| Formula | Theory | Remark | Electron barrier [eV] |
|---|---|---|---|
| hexagonal VB$_{2}$ (10-12) on an orthorhombic ScAlN$_{2}$ (100) [wurtzite (11-20)] substrate | ML-r²SCAN+rVV10 with HSE06 band edges | this method failed a lab check | 1.7 |
| face-centered cubic Ag (110) on an orthorhombic RuP$_{2}$ (101) substrate | ML-r²SCAN+rVV10 with HSE06 band edges | this method failed a lab check | 0.6 |
| WC-type MoP (10-10) on a rhombohedral BaTiF$_{6}$ (10-10) substrate | ML-r²SCAN+rVV10 with HSE06 band edges | this method failed a lab check | 1.3 |
| bcc Li (100) on an orthorhombic RuGa$_{2}$ (111) substrate | ML-r²SCAN+rVV10 with HSE06 band edges | this method failed a lab check | 0.9 |
| δ-Ni$_{2}$Si (100) on a TiO$_{2}$ (101) [I4$_{1}$/amd] substrate, coincidence cell 2 | ML-r²SCAN+rVV10 with HSE06 band edges | this method failed a lab check | 0.2 |
| tetragonal MnIr (110) on a rhombohedral MnTiO$_{3}$ (01-12) substrate | ML-r²SCAN+rVV10 with HSE06 band edges | this method failed a lab check | 1.5 |
| orthorhombic SrSn (111) on an orthorhombic Cd$_{2}$GeAs$_{4}$ (100) substrate | ML-r²SCAN+rVV10 with HSE06 band edges | this method failed a lab check | 0.5 |
| tetragonal Hf$_{3}$Ge$_{2}$ (110) on an anti-Ruddlesden–Popper Ca$_{4}$Bi$_{2}$O (001) substrate | ML-r²SCAN+rVV10 with HSE06 band edges | this method failed a lab check | 0.4 |
| Pm-3m SmRh(100) on Pnnm OsSb2(010) | ML-r²SCAN+rVV10 with HSE06 band edges | this method failed a lab check; 4f levels left out | 0.1 |
| tetragonal Ni$_{3}$P (100) on a perovskite YScO$_{3}$ (001) substrate | ML-r²SCAN+rVV10 with HSE06 band edges | this method failed a lab check | 3.3 |
| orthorhombic W$_{2}$C (101) on a monoclinic Y$_{2}$MoO$_{6}$ (110) substrate | ML-r²SCAN+rVV10 with HSE06 band edges | this method failed a lab check | 0.4 |
| P6/mmm MgB2(10-11) on F-43m TmNiSb(100), fit 3 | ML-r²SCAN+rVV10 with HSE06 band edges | this method failed a lab check; 4f levels left out | 0.2 |
| cubic Co$_{2}$MnSi (110) on a tetragonal MgF$_{2}$ (101) substrate, coincidence cell 2 | ML-r²SCAN+rVV10 with HSE06 band edges | this method failed a lab check | 3.4 |
| tetragonal TiAlN$_{2}$ (001) [rock salt (100)] on a hexagonal LiO (10-10) substrate | ML-r²SCAN+rVV10 with HSE06 band edges | this method failed a lab check | 1.9 |
| α-Al (111) on a cubic CoCr$_{2}$O$_{4}$ (111) substrate | ML-r²SCAN+rVV10 with HSE06 band edges | this method failed a lab check | 1.6 |
| marcasite-type CuSe$_{2}$ (101) on an orthorhombic MoO$_{3}$ (100) substrate | ML-r²SCAN+rVV10 with HSE06 band edges | this method failed a lab check | 0.3 |